(Lu,Zr)Ox-inserted amorphous SiO2/HfO2 at a cation dose of 10.9×10¹⁴ cm⁻² (50% Lu, 50% Zr) by ML-r²SCAN (remark: a learned potential made the glass; this method failed a lab check; the HfO2 is largely crystalline) => Vt shift -0.143 V
Sr2TiGaSnN5 (space group C2), (201) facet by ML-r²SCAN => IP 3.77 eV
a-Y-Ti-Ta-O (cation ratio Y:Ti:Ta = 51:36:13) by ML-r2SCAN with HSE06's shift (remark: a learned potential made the glass; this method failed a lab check) => estimated Tauc gap 4.47 eV
silver (space group Fd-3m), As in dilute solid solution by ML-r²SCAN => solution energy referenced to the solute's elemental chemical potential 0.34 eV
TlPdRhF6 (space group P312) by ML-HSE06 => electronic part of the relative permittivity (εel) 2.92
Ru2GeGa (space group Fm-3m), (211) facet by ML-r2SCAN+rVV10 => vacuum work function 4.68 eV
FrAlSe2 (space group C2/c), Se_Al + Al_Se antisite pair, charge: 0 by ML-r²SCAN => formation energy of a close antisite pair 4.79 eV
zinc (space group Fm-3m), Mn in dilute solid solution by ML-r²SCAN => solution energy referenced to the solute's elemental chemical potential -0.03 eV
LuInSc4 (space group Cmmm) by ML-r²SCAN => compression modulus 60 GPa
Ca2Ge7O16 (space group P-4b2), point defect Cl_O, at the chemical potential limit most favorable to the defect by ML-r2SCAN with HSE06 band edges (remark: further charges may be stable) => energy of defect formation with the Fermi level at the gap centre 0.63 eV
Cs4AgAlZr2Se8 (space group C2) by ML-HSE06+D3 => formation energy -1.35 eV per atom
Sr4Sn8Ru9Rh3 (space group P6/mmm) by ML-r2SCAN+rVV10 => shear modulus G 56 GPa
ZnGe5P2 (space group P-4m2), (112) surface by ML-r²SCAN => vacuum work function 4.85 eV
perovskite CaSnO3 (010)/orthorhombic ZnSb (100) by ML-r2SCAN+rVV10 with HSE06 band edges => band offset VBM(CaSnO3) − VBM(ZnSb) -3.29 eV
manganese niobate (space group C2/m), (10-1) facet, from the bulk band edges by ML-r2SCAN+U => IP 6.22 eV
Gd3HoZr4O14 (space group R-3m) by ML-HSE06 (remark: 4f levels left out) => estimated band-gap energy 4.70 eV
Re2RuCo2 (space group P4/nbm) by ML-r²SCAN => compression modulus 307 GPa
solid solution of calcium in aluminum at a temperature of 500 K by ML-r²SCAN => grain-boundary segregation free energy ΔG_seg -1.11 eV
LaTaSeF6 (space group Aem2) by ML-r2SCANh (remark: without LO-TO splitting) => top zone-centre optical mode 653 cm-1
AuZr gate electrode on HfO2 by ML-r²SCAN (remark: a learned potential made the glass) => unrelaxed Wad 3.03 J/m^2
AgMgBSe3 (space group Cmm2) by ML-r2SCAN+rVV10 => formation energy -0.48 eV per atom
tetragonal NbAs (001)/rhombohedral GeSb2Te4 (0001) interface by ML-r2SCAN+rVV10 with HSE06 band edges (remark: this method failed a lab check) => electron Schottky barrier 0.00 eV
La3Sm3Nb2O14 (space group Cm) by ML-r²SCAN => me* 2.9 m_e
potassium hexafluorostannate (space group Immm) by ML-r²SCAN => electronic dielectric permittivity εel (r2SCAN meta-GGA) 1.94
Ti2Nb3Ga3 (space group P6_3/mcm) by ML-r²SCAN => compression modulus 156 GPa
CuAu(101) on S-ended Ti2SC(0001) (211 MAX structure) by ML-r2SCAN+rVV10 (remark: this method failed a lab check) => interfacial cleavage energy 1.58 J/m^2
ZrNi on ZnTe(001) by ML-r²SCAN => energy per unit interface area 0.29 J/m^2
a-Ti-Zn-Si-O (cation ratio Ti:Zn:Si = 58:31:11) by ML-r²SCAN (remark: a learned potential made the glass) => static dielectric constant 21.0
YTe2Al2 (space group I4/mmm) by ML-r²SCAN => shear modulus G 18.0 GPa
Sr11InP9 (space group Iba2), point defect C_P by ML-HSE06 (remark: further charges may be stable) => (0/−1) thermodynamic transition level above the valence band edge 0.91 eV
two-layer GeIn2Se4 by ML-r2SCAN+rVV10 (remark: this method failed a lab check) => reversible work of separation per unit interface area 0.320 J/m^2
TaSi3GeSb3N12 (space group R-3) by ML-r²SCAN => static dielectric constant 18.7